Calculated results with some random noise added

According to approximate r2SCAN, Ta-site W with an adjacent Ta vacancy in TaN (space group P-6m2) (WC-type) has an energy barrier for diffusion (excluding formation) (along [0 0 1]) of 4.37 eV.
At the approximate r2SCAN level, Mg(i)(+2) in BAs (space group F-43m) (zinc-blende) shows a hopping barrier for long-range diffusion (in all three dimensions) of 1.96 eV.
According to approximate r2SCAN, N in interstitial configuration carrying total charge -1 in bulk 2H-WS2 has a migration barrier (within the (0 0 1) plane) of 2.44 eV.
According to approximate r2SCAN, interstitial Sb diffusion in GaAs (space group F-43m) (zinc-blende, charge +1) has a migration enthalpy (in all three dimensions) of 0.56 eV.